# Output of a DFT surrogate for possibly hypothetical materials

Calculations on amorphous Si78Ti22 oxide with an ML model of a learned potential yield a density ρ of 2.4 g/cm³.
With an ML model of a learned potential, we obtain for glassy GeAsS (atomic ratio Ge:As:S = 39:23:38) a density ρ of 3.8 g/cm³.
With an ML model of a learned potential, we obtain for amorphous As26Se59Te15 a density ρ of 4.5 g/cm³.
Calculations on glassy GaSe (atomic ratio Ga:Se = 77:23) with an ML model of a learned potential yield a density ρ of 4.7 g/cm³.
Calculations on amorphous Ge47Al10Se39Sb4 with an ML model of a learned potential yield a density ρ of 4.6 g/cm³.
Calculations on glassy Y₁₀.₇Ta₁₀Si₉.₄Ti₃.₃O₆₆.₆ with an ML model of a learned potential yield a density ρ of 5.1 g/cm³.
With an ML model of a learned potential, we obtain for glassy Si₁₉.₉Al₈.₉Sr₈Mg₅.₅O₃₉.₈N₁₇.₉ a density ρ of 3.2 g/cm³.
With an ML model of a learned potential, we obtain for amorphous Ta71Si21Y8 oxide a density ρ of 5.7 g/cm³.
With an ML model of a learned potential, we obtain for amorphous As17Sb5Se78 a density ρ of 4.3 g/cm³.
Calculations on glassy Si₃₀.₆Mg₄.₂O₆₅.₃ with an ML model of a learned potential yield a density ρ of 2.2 g/cm³.
Calculations on amorphous La47Sr29Al24 oxide with an ML model of a learned potential yield a density ρ of 5.0 g/cm³.
With an ML model of a learned potential, we obtain for glassy Si₂₅.₆Al₁₁O₅₅.₂N₈.₃ a density ρ of 2.5 g/cm³.
With an ML model of a learned potential, we obtain for glassy SbTe (atomic ratio Sb:Te = 19:81) a density ρ of 6.1 g/cm³.
Calculations on amorphous Ta36Si33Al25Ti6 oxide with an ML model of a learned potential yield a density ρ of 4.2 g/cm³.
With an ML model of a learned potential, we obtain for glassy Si₂₁.₂Ti₈.₈Ta₅.₃O₄₇.₂N₁₇.₅ a density ρ of 3.7 g/cm³.
With an ML model of a learned potential, we obtain for amorphous Ga11Ge9Te80 a density ρ of 5.5 g/cm³.
Calculations on amorphous Si50Al36La14 oxide with an ML model of a learned potential yield a density ρ of 3.0 g/cm³.
Calculations on amorphous Si22Sb27Te51 with an ML model of a learned potential yield a density ρ of 5.0 g/cm³.
Calculations on glassy Al₂₅.₆Ga₉.₂Y₅.₂O₆₀ with an ML model of a learned potential yield a density ρ of 3.6 g/cm³.
With an ML model of a learned potential, we obtain for amorphous Ge14Si17As20S49 a density ρ of 2.7 g/cm³.
Calculations on amorphous Si51Mg27Ta22 oxide with an ML model of a learned potential yield a density ρ of 3.8 g/cm³.
With an ML model of a learned potential, we obtain for glassy GeAsSeS (atomic ratio Ge:As:Se:S = 2:46:31:21) a density ρ of 3.8 g/cm³.
With an ML model of a learned potential, we obtain for amorphous Si71Ta20La9 oxynitride with 20% N a density ρ of 3.9 g/cm³.
Calculations on glassy Sr₃₃.₈Si₁₃.₈O₃₄.₆N₁₇.₈ with an ML model of a learned potential yield a density ρ of 4.1 g/cm³.
Calculations on glassy GaAsSe (atomic ratio Ga:As:Se = 15:21:64) with an ML model of a learned potential yield a density ρ of 4.4 g/cm³.
With an ML model of a learned potential, we obtain for glassy Si₁₈.₅Ta₁₃.₂Y₃.₉O₄₁.₂N₂₃.₂ a density ρ of 5.1 g/cm³.
Calculations on amorphous Si91Y6Al3 oxide with an ML model of a learned potential yield a density ρ of 2.3 g/cm³.
With an ML model of a learned potential, we obtain for amorphous Sb13S15Se34Te38 a density ρ of 5.0 g/cm³.
Calculations on glassy Si₁₃.₉Y₁₂.₇Sr₉.₂Ti₂.₇O₆₁.₅ with an ML model of a learned potential yield a density ρ of 4.0 g/cm³.
With an ML model of a learned potential, we obtain for amorphous S31Ga4Si5Se60 a density ρ of 3.4 g/cm³.
With an ML model of a learned potential, we obtain for amorphous Sb9As15Si7S55Se14 a density ρ of 3.1 g/cm³.
With an ML model of a learned potential, we obtain for glassy Al₁₃.₅Si₁₂La₁₂O₆₂.₄ a density ρ of 4.0 g/cm³.